Estimated by a model fitted to DFT

With estimated r2SCAN+rVV10, we obtain for cubic Rb₂O(110) deposited on orthorhombic LaGaO₃(001) a work of separation per unit area of 0.9 J/m². Calculations on rhombohedral Bi₄Se₃(0001) deposited on tetragonal MnIr(112) with estimated r2SCAN+rVV10 yield a work of separation per unit area of 1.9 J/m².